# ML estimates for known or invented materials

Sc3SnSbTe2 (R-3) was studied in ML-r2SCAN+rVV10, where its resistivity times mean free path along worst axis equals 77 ×10⁻¹⁶ Ω m².